Approximate values from a learned model for possibly hypothetical materials (not calculations)

When LaZr₈ (I4/mmm, #139) is calculated with ML-GGA-PBEsol, the intrinsic resistivity at 300 K is 72 μΩ·cm.

We ran ML-r²SCAN on Ag₂HfIn (Fm3̄m, #225) and found that its intrinsic resistivity at 300 K is 17.0 μΩ·cm.

We ran ML-r²SCAN on BeCo3B2 (P6222) and found that its intrinsic resistivity at 300 K is 31.8 μΩ·cm.

We ran ML-PBEsol + spin-orbit coupling on Hf₁₂TiGe₂P₃ (P2/m, #10) and found that its intrinsic resistivity at 300 K is 76 μΩ·cm.

We ran ML-PBEsol + spin-orbit coupling on NdSb2 (Cmce) and found that its intrinsic resistivity at 300 K is 35.5 μΩ·cm.

When BaCuSn₂ (I4̄2m, #121) is calculated with ML-r²SCAN, the intrinsic resistivity at 300 K is 37.2 μΩ·cm.

We ran ML-r²SCAN on Ho₃V₂Co₄Te₇ (I4/mcm, #140) and found that its intrinsic resistivity at 300 K is 138 μΩ·cm.

When ZrTa₂N (Cmmm, #65) is calculated with ML-r²SCAN, the intrinsic resistivity at 300 K is 20.5 μΩ·cm.

When Pd₅Cu₂Bi (I4/mmm, #139) is calculated with ML-PBEsol + spin-orbit coupling, the intrinsic resistivity at 300 K is 15.1 μΩ·cm.

When In₉Se₄S₈ (P4/nmm, #129) is calculated with ML-GGA-PBEsol, the intrinsic resistivity at 300 K is 49 μΩ·cm.

When Zr7Tl3Cr4N9 (R-3m) is calculated with ML-r²SCAN, the intrinsic resistivity at 300 K is 72 μΩ·cm.

When RbHg₂ (Imma, #74) is calculated with ML-r²SCAN, the intrinsic resistivity at 300 K is 66 μΩ·cm.

We ran ML-GGA-PBEsol on Mn₄Ga₃Ge (P6₃/m, #176) and found that its intrinsic resistivity at 300 K is 53 μΩ·cm.

We ran ML-PBEsol + spin-orbit coupling on Sr₁₈Nd₂Al₃In₉Ga₂ (Cc, #9) and found that its intrinsic resistivity at 300 K is 219 μΩ·cm.

When MnFe₄Si₃ (I4₁/amd, #141) is calculated with ML-PBEsol + spin-orbit coupling, the intrinsic resistivity at 300 K is 83 μΩ·cm.

When Ti₅FeRu₄ (P4/mmm, #123) is calculated with ML-r²SCAN, the intrinsic resistivity at 300 K is 9.1 μΩ·cm.

We ran ML-r²SCAN on SrPd₂Sb (Fm3̄m, #225) and found that its intrinsic resistivity at 300 K is 104 μΩ·cm.

When FeCoAl₁₂ (Amm2, #38) is calculated with ML-GGA-PBEsol, the intrinsic resistivity at 300 K is 37.5 μΩ·cm.

We ran ML-r²SCAN on Mg₅Cu₃ (P6₃/mcm, #193) and found that its intrinsic resistivity at 300 K is 7.8 μΩ·cm.

We ran ML-GGA-PBEsol on CaPtMo₃ (I4mm, #107) and found that its intrinsic resistivity at 300 K is 37.0 μΩ·cm.

When CrNiGe₄ (Fm3̄m, #225) is calculated with ML-GGA-PBEsol, the intrinsic resistivity at 300 K is 45.6 μΩ·cm.

We ran ML-PBEsol + spin-orbit coupling on MoHS (R3m, #160) and found that its intrinsic resistivity at 300 K is 35.9 μΩ·cm.

We ran ML-r²SCAN on ZnCrN₂ (Pna2₁, #33) and found that its intrinsic resistivity at 300 K is 71 μΩ·cm.

When BaPtAl (R3̄m, #166) is calculated with ML-r²SCAN, the intrinsic resistivity at 300 K is 33.2 μΩ·cm.

We ran ML-r²SCAN on Zr₂NbC₆N₃ (Cmmm, #65) and found that its intrinsic resistivity at 300 K is 36.2 μΩ·cm.

We ran ML-r²SCAN on Lu3Ti3Al6CdMo6C8 (R-3m) and found that its intrinsic resistivity at 300 K is 44.9 μΩ·cm.

When Mn2CrTe4 (Imma) is calculated with ML-r²SCAN, the intrinsic resistivity at 300 K is 66 μΩ·cm.

When CaAgPb (P6̄2m, #189) is calculated with ML-r²SCAN, the intrinsic resistivity at 300 K is 33.9 μΩ·cm.

We ran ML-r²SCAN on Mg₂PtSi₂ (P4/mbm, #127) and found that its intrinsic resistivity at 300 K is 25.3 μΩ·cm.

We ran ML-r²SCAN on Sr₆La₂In₃Sn₅Ge₇ (P4/mbm, #127) and found that its intrinsic resistivity at 300 K is 100 μΩ·cm.

We ran ML-r²SCAN on LiAgSn (F4̄3m, #216) and found that its intrinsic resistivity at 300 K is 10.6 μΩ·cm.

When Sc₃Ti₂Zn₂Ni₂₀B₃ (R3̄m, #166) is calculated with ML-r²SCAN, the intrinsic resistivity at 300 K is 33.2 μΩ·cm.